Estimates from a network trained on simulations for materials that may not exist (not calculations):

compound & symmetry & system & functional & remark & result \\
\hline
AuCu3 on AlN(0001) & - & - & ML-r2SCAN with HSE06 band edges & this method failed a lab check & φ_Bn 2.45 eV \\
BaV3FeGeO10 & No. 1 & - & ML-HSE06, on the structure from r2SCAN+U & - & electronic dielectric constant 4.08 \\
magnesium mercury sulfide Mg3HgS4 & No. 215 & P_S, in the growth that favours it most & ML-r2SCAN with HSE06 band edges & further charges may be stable & defect formation energy at mid-gap 2.72 eV \\
Al & P63/mmc & dilute Si solute & ML-r2SCAN & - & solution energy referenced to the solute's elemental chemical potential 0.67 eV \\
BaY4Zr5O17 & P21/m & - & ML-r2SCAN & without LO-TO splitting & highest Γ-point phonon frequency 761 1/cm \\
Na2ZrPSe5 & No. 9 & - & ML-r2SCAN & - & incompressibility 21.2 GPa \\
Yb (110) [Fm-3m] deposited on MgO (100) [Fm-3m] & - & - & ML-r2SCAN+rVV10 & this method failed a lab check & work of separation per unit area 0.67 J/m2 \\
glassy SrO-HfO2 (47 mol% HfO2, balance SrO) & - & - & ML-r2SCAN with HSE06's shift & a learned potential made the glass; this method failed a lab check & predicted optical gap E_opt from Tauc extrapolation 5.19 eV \\